Q: What does ML-r2SCAN with HSE06 band edges give for niobium at the tungsten position (Nb_W) in monoclinic silver indium tungstate (No. 13) (in the growth that favours it most) (remark: further charges may be stable)?
A: The defect formation energy at the valence band maximum (q = 0) is 1.70 eV.

Task: estimate the ML-r2SCAN+rVV10 with HSE06 band edges result for strontium at the silver position (Sr_Ag) in orthorhombic Ag2GeTe2S (No. 36) (in the growth that favours it most) (remark: further charges may be stable).
Answer: defect formation energy at the valence band maximum (q = 0) 1.69 eV

Task: estimate the ML-r2SCAN with HSE06 band edges result for antisite lutetium on the aluminum sublattice (Lu_Al) in orthorhombic Al2Lu2Tb2Se2O13 (No. 25) (in the growth that favours it most) (remark: further charges may be stable).
Answer: defect formation energy at the valence band maximum (q = 0) 1.45 eV

Task: estimate the ML-r2SCAN with HSE06 band edges result for nitrogen at the oxygen position (N_O) in rhombohedral AlIn3O6 (No. 148) (in the growth that favours it most) (remark: further charges may be stable).
Answer: defect formation energy at the valence band maximum (q = 0) 3.07 eV

Q: What does ML-r2SCAN with HSE06 band edges give for a cesium self-interstitial (Cs_i) in rhombohedral CsPO2NH (No. 148) (in the growth that favours it most) (remark: further charges may be stable)?
A: The defect formation energy at the valence band maximum (q = 0) is 4.85 eV.

Q: What does ML-r2SCAN with HSE06 band edges give for interstitial Li in La2SnS5 (Pbam) (in the growth that favours it most) (remark: further charges may be stable)?
A: The defect formation energy at the valence band maximum (q = 0) is 0.40 eV.

Task: estimate the ML-r2SCAN+rVV10 with HSE06 band edges result for aluminum at the magnesium position (Al_Mg) in trigonal Mg2BaP2 (No. 164) (in the growth that favours it most) (remark: further charges may be stable).
Answer: defect formation energy at the valence band maximum (q = 0) 0.58 eV

Task: estimate the ML-r2SCAN+rVV10 with HSE06 band edges result for an interstitial hydrogen atom (H_i) in monoclinic Sm3Sn4At2PbAu3 (No. 4) (in the growth that favours it most) (remark: further charges may be stable).
Answer: defect formation energy at the valence band maximum (q = 0) 1.44 eV

Q: What does ML-r2SCAN+rVV10 with HSE06 band edges give for phosphorus at the sulfur position (P_S) in orthorhombic germanium monosulfide (No. 62) (in the growth that favours it most) (remark: further charges may be stable)?
A: The defect formation energy at the valence band maximum (q = 0) is 1.20 eV.

Task: estimate the ML-r2SCAN with HSE06 band edges result for antisite phosphorus on the zinc sublattice (P_Zn) in tetragonal zinc silicon phosphide (No. 122) (in the growth that favours it most) (remark: further charges may be stable).
Answer: defect formation energy at the valence band maximum (q = 0) 2.43 eV

Task: estimate the ML-r2SCAN+rVV10 with HSE06 band edges result for a missing sulfur atom (v_S) in tetragonal tungsten sulfoselenide (No. 135) (in the growth that favours it most) (remark: further charges may be stable).
Answer: defect formation energy at the valence band maximum (q = 0) 2.29 eV

Task: estimate the ML-r2SCAN with HSE06 band edges result for germanium at the gallium position (Ge_Ga) in tetragonal Ga3CuAs2Se2 (No. 115) (in the growth that favours it most) (remark: further charges may be stable).
Answer: defect formation energy at the valence band maximum (q = 0) 0.96 eV

Task: estimate the ML-r2SCAN+rVV10 with HSE06 band edges result for praseodymium at the potassium position (Pr_K) in orthorhombic KRbS (No. 62) (in the growth that favours it most) (remark: further charges may be stable).
Answer: defect formation energy at the valence band maximum (q = 0) 2.43 eV

Q: What does ML-r2SCAN+rVV10 with HSE06 band edges give for N on S's site in Cd4Te3S (Pmn21) (in the growth that favours it most) (remark: further charges may be stable)?
A: The defect formation energy at the valence band maximum (q = 0) is 3.25 eV.

Task: estimate the ML-r2SCAN with HSE06 band edges result for antisite lanthanum on the strontium sublattice (La_Sr) in orthorhombic InLaSrS4 (No. 62) (in the growth that favours it most) (remark: further charges may be stable).
Answer: defect formation energy at the valence band maximum (q = 0) 0.94 eV

Task: estimate the ML-r2SCAN+rVV10 with HSE06 band edges result for selenium at the tellurium position (Se_Te) in rhombohedral YCsTe2 (No. 166) (in the growth that favours it most) (remark: further charges may be stable).
Answer: defect formation energy at the valence band maximum (q = 0) 0.19 eV

Task: estimate the ML-r2SCAN+rVV10 with HSE06 band edges result for bromine at the selenium position (Br_Se) in rhombohedral Ge4Te3Se (No. 160) (in the growth that favours it most) (remark: further charges may be stable).
Answer: defect formation energy at the valence band maximum (q = 0) 1.29 eV

Task: estimate the ML-r2SCAN with HSE06 band edges result for a missing tellurium atom (v_Te) in monoclinic MgHgTe2 (No. 12) (in the growth that favours it most) (remark: further charges may be stable).
Answer: defect formation energy at the valence band maximum (q = 0) 1.39 eV

Task: estimate the ML-r2SCAN+rVV10 with HSE06 band edges result for C on Sb's site in K6Na3GaSb4 (P63/mmc) (in the growth that favours it most) (remark: further charges may be stable).
Answer: defect formation energy at the valence band maximum (q = 0) 4.02 eV

Q: What does ML-r2SCAN+rVV10 with HSE06 band edges give for sulfur at the phosphorus position (S_P) in chalcopyrite BeGeP2 (in the growth that favours it most) (remark: further charges may be stable)?
A: The defect formation energy at the valence band maximum (q = 0) is 2.05 eV.

Task: estimate the ML-r2SCAN with HSE06 band edges result for interstitial H in PoO2 (Fm-3m) (in the growth that favours it most) (remark: further charges may be stable).
Answer: defect formation energy at the valence band maximum (q = 0) 1.52 eV

Task: estimate the ML-r2SCAN+rVV10 with HSE06 band edges result for nitrogen at the tellurium position (N_Te) in tetragonal BeHgTe2 (No. 122) (in the growth that favours it most) (remark: further charges may be stable).
Answer: defect formation energy at the valence band maximum (q = 0) 3.80 eV

Q: What does ML-r2SCAN+rVV10 with HSE06 band edges give for samarium at the tin position in Ag2CdSnSeS3 (Cm, monoclinic) (growth conditions most conducive to defect formation) (remark: further charges may be stable)?
A: The defect formation energy at the valence band maximum (q = 0) is 2.49 eV.

Q: What does ML-r2SCAN+rVV10 with HSE06 band edges give for P on K's site in KCdGeP2 (P-1) (in the growth that favours it most) (remark: further charges may be stable)?
A: The defect formation energy at the valence band maximum (q = 0) is 1.86 eV.

Task: estimate the ML-r2SCAN+rVV10 with HSE06 band edges result for nitrogen at the selenium position (N_Se) in monoclinic TiAuAgSe3 (No. 11) (in the growth that favours it most) (remark: further charges may be stable).
Answer: defect formation energy at the valence band maximum (q = 0) 2.36 eV

Q: What does ML-r2SCAN with HSE06 band edges give for a zinc self-interstitial (Zn_i) in trigonal Zn2GeF6 (No. 162) (in the growth that favours it most) (remark: further charges may be stable)?
A: The defect formation energy at the valence band maximum (q = 0) is 3.41 eV.

Task: estimate the ML-r2SCAN with HSE06 band edges result for phosphorus at the oxygen position (P_O) in monoclinic LaBS3O12 (No. 15) (in the growth that favours it most) (remark: further charges may be stable).
Answer: defect formation energy at the valence band maximum (q = 0) 4.94 eV

Q: What does ML-r2SCAN with HSE06 band edges give for a selenium self-interstitial (Se_i) in orthorhombic BeCdSe2 (No. 33) (in the growth that favours it most) (remark: further charges may be stable)?
A: The defect formation energy at the valence band maximum (q = 0) is 2.07 eV.

Q: What does ML-r2SCAN+rVV10 with HSE06 band edges give for a missing oxygen atom (v_O) in monoclinic Ge2SO (No. 6) (in the growth that favours it most) (remark: further charges may be stable)?
A: The defect formation energy at the valence band maximum (q = 0) is 1.23 eV.

Task: estimate the ML-r2SCAN+rVV10 with HSE06 band edges result for a selenium self-interstitial (Se_i) in orthorhombic UCuCsSe3 (No. 63) (in the growth that favours it most) (remark: further charges may be stable).
Answer: defect formation energy at the valence band maximum (q = 0) 1.66 eV

Q: What does ML-r2SCAN with HSE06 band edges give for an interstitial hydrogen atom (H_i) in tetragonal GaFeN2 (No. 122) (in the growth that favours it most) (remark: further charges may be stable)?
A: The defect formation energy at the valence band maximum (q = 0) is 2.22 eV.

Q: What does ML-r2SCAN with HSE06 band edges give for iron at the oxygen position (Fe_O) in trigonal BiB2O4F (No. 145) (in the growth that favours it most) (remark: further charges may be stable)?
A: The defect formation energy at the valence band maximum (q = 0) is 3.03 eV.